Surrogate-model predictions

surrogate DFT-HSE06 predicts that a Zr-on-Ga substitution adjacent to Fe in an interstitial position in monoclinic Ga2O3 has a binding energy of the complex (Zr_{Ga}^• + Fe_{i}^•• ⇌ (Zr_{Ga}-Fe_{i})^•••, energy released on pairing) of -0.78 eV.

ML-predicted DFT-HSE06 gives a Cl-on-O substitution adjacent to a Sn-on-Al substitution in α-Al2O3 a binding energy of the complex (EF at midgap, energy released on pairing) of -0.41 eV.

ML-predicted DFT-HSE06 gives Cu in an interstitial position adjacent to F in an interstitial position in monoclinic HfO2 (remark: shallow levels aren't counted) a trap level Et − Ev (2+/+) of 0.99 eV.

ML-predicted DFT-HSE06 predicts that Fe_{i} diffusion in Si (q = +2) has a migration barrier of 0.79 eV.